# Surrogate-model predictions for materials that may not exist (not simulated directly)

compound  space group  functional  interband ε_2 at 1.5 eV
yttrium lutetium gallium silicide Y4Lu2Ga3Si6  P1, #1  ML-DFT-r2SCAN  23